Machine-learning estimates, not calculations

{"compound": "Fm-3m ScS(100) on Ibam Na3AgO2(001)", "method": "ML-predicted r2SCAN+rVV10", "remark": "this method failed a lab check: work of separation", "work of separation [J/m²]": 1.1}
{"compound": "cubic ZrRu(100)/cubic ZnSe(110)", "method": "ML-predicted r2SCAN+rVV10", "remark": "this method failed a lab check: work of separation", "work of separation [J/m²]": 2.2}
{"compound": "R-3m Ti5Al2C3(0001) on P-3m1 SrZn2P2(0001)", "method": "ML-predicted r2SCAN+rVV10", "remark": "this method failed a lab check: work of separation", "work of separation [J/m²]": 2.8}
{"compound": "tetragonal CuAu(110)/hexagonal MoS₂(0001)", "method": "ML-predicted r2SCAN+rVV10", "remark": "this method failed a lab check: work of separation", "work of separation [J/m²]": 0.8}
{"compound": "cubic CoAl(100)/orthorhombic Pd₂B(010)", "method": "ML-predicted r2SCAN+rVV10", "work of separation [J/m²]": 4.4}
{"compound": "orthorhombic BaPd(010)/tetragonal VNi₃(101)", "method": "ML-predicted r2SCAN+rVV10", "work of separation [J/m²]": 2.3}
{"compound": "tetragonal NbAs(001)/tetragonal NbP(001)", "method": "ML-predicted r2SCAN+rVV10", "work of separation [J/m²]": 6.4}
{"compound": "cubic Lu₂Ti₂O₇(100)/tetragonal CdSnP₂(110)", "method": "ML-predicted r2SCAN+rVV10", "work of separation [J/m²]": 0.8}